Machine-learning estimates, not calculations

ML-predicted r2SCAN+rVV10 gives cubic SrN2O6(100) on top of tetragonal Zn3P2(001) an interface separation energy of 0.53 J/m².

ML-predicted r2SCAN+rVV10 gives trigonal GeO2(10-10) on top of orthorhombic SrCO3(001) an interface separation energy of 1.37 J/m².

ML-predicted r2SCAN+rVV10 gives CaCu5-type YCo5(0001) on top of trigonal Ni2In3(01-11) an interface separation energy of 3.03 J/m².

ML-predicted r2SCAN+rVV10 predicts that L21 Co2MnSn(100) on top of hexagonal LiPd(10-10) has an interface separation energy of 3.59 J/m².

ML-predicted r2SCAN+rVV10 gives CaCu5-type YCo5(10-10) on top of cubic LaPb3(100) an interface separation energy of 2.7 J/m².

ML-predicted r2SCAN+rVV10 gives cubic HfW2(100) on top of fcc Pd(110) an interface separation energy of 5.76 J/m².

ML-predicted r2SCAN+rVV10 predicts that bcc Na(100) on top of hexagonal BaAgSb(0001) (remark: this method failed a lab check: work of separation) has an interface separation energy of 0.62 J/m².

ML-predicted r2SCAN+rVV10 predicts that cubic RuS2(100) on top of rhombohedral CaCN2(11-20) has an interface separation energy of 0.7 J/m².

ML-predicted r2SCAN+rVV10 gives hexagonal Cr2AlC(0001) on top of C40 TaGe2(10-11) an interface separation energy of 4.03 J/m².

ML-predicted r2SCAN+rVV10 gives A15 Nb3Te(110) on top of cubic Bi4Si3O12(110) (remark: this method failed a lab check: work of separation) an interface separation energy of 2.69 J/m².

ML-predicted r2SCAN+rVV10 gives B2 YAg(111) on top of cubic HfB12(111) an interface separation energy of 3.88 J/m².

ML-predicted r2SCAN+rVV10 gives cubic YB12(111) on top of α-W(111) an interface separation energy of 5.41 J/m².

ML-predicted r2SCAN+rVV10 predicts that Pm-3m ScAl3(111) on R-3m Bi2Te3(0001) (remark: this method failed a lab check: work of separation) has an interface separation energy of 0.72 J/m².

ML-predicted r2SCAN+rVV10 predicts that P63mc BeO(10-10) on P6322 BaAl2O4(0001) has an interface separation energy of 2.15 J/m².

ML-predicted r2SCAN+rVV10 predicts that orthorhombic HfSi(210) on top of cubic In2O3(100) (remark: this method failed a lab check: work of separation) has an interface separation energy of 2.25 J/m².

ML-predicted r2SCAN+rVV10 gives cubic GeTe(111) on top of trigonal BaMg2Sb2(0001) an interface separation energy of 0.55 J/m².

ML-predicted r2SCAN+rVV10 predicts that CsCl-type NdHg(100) on top of tetragonal Cu2HgSiTe4(001) (remark: this method failed a lab check: work of separation) has an interface separation energy of 2.37 J/m².

ML-predicted r2SCAN+rVV10 predicts that P6/mmm SrPd5(10-10) on P63/m Nb3Se4(10-10) has an interface separation energy of 2.09 J/m².

ML-predicted r2SCAN+rVV10 gives bcc Nb(110) on top of cubic ScF3(110) (remark: this method failed a lab check: work of separation) an interface separation energy of 0.84 J/m².

ML-predicted r2SCAN+rVV10 gives hexagonal ScTe(10-10) on top of α-Al(110) an interface separation energy of 0.51 J/m².

ML-predicted r2SCAN+rVV10 predicts that β′-TaRu(110) on top of cubic Li2AgSb(100) (remark: this method failed a lab check: work of separation) has an interface separation energy of 2.1 J/m².

ML-predicted r2SCAN+rVV10 predicts that P63/mmc Zr(0001) on Pnma SrZnO2(001) (remark: this method failed a lab check: work of separation) has an interface separation energy of 4.01 J/m².

ML-predicted r2SCAN+rVV10 gives hexagonal Co(0001) on top of hexagonal HfB2(11-20) an interface separation energy of 4.2 J/m².

ML-predicted r2SCAN+rVV10 gives trigonal MgI2(0001) on top of rhombohedral SrCeN2(10-14) an interface separation energy of 0.42 J/m².

ML-predicted r2SCAN+rVV10 predicts that Fm-3m Rb2S(111) on Cmc21 Si2N2O(110) has an interface separation energy of 1.2 J/m².

ML-predicted r2SCAN+rVV10 gives I4/mcm W2B(211) on Fm-3m ScSb(100) an interface separation energy of 2.64 J/m².

ML-predicted r2SCAN+rVV10 gives Pm-3m SrTl(111) on Pm-3m CuAu3(110) an interface separation energy of 2.48 J/m².

ML-predicted r2SCAN+rVV10 predicts that tetragonal TiAl3(112) on top of hcp Os(10-10) has an interface separation energy of 4.81 J/m².

ML-predicted r2SCAN+rVV10 gives hexagonal Ti2InN(0001) on top of rhombohedral LaAlO3(10-11) (remark: this method failed a lab check: work of separation) an interface separation energy of 1.95 J/m².

ML-predicted r2SCAN+rVV10 predicts that cubic Ca(111) on top of cubic SrF2(111) (remark: this method failed a lab check: work of separation) has an interface separation energy of 0.81 J/m².

ML-predicted r2SCAN+rVV10 gives ε-GaSe(0001) on top of cubic NaF(100) an interface separation energy of 0.24 J/m².

ML-predicted r2SCAN+rVV10 predicts that I4/mcm Ta2Ni(211) on Fm-3m Ag(110) has an interface separation energy of 2.93 J/m².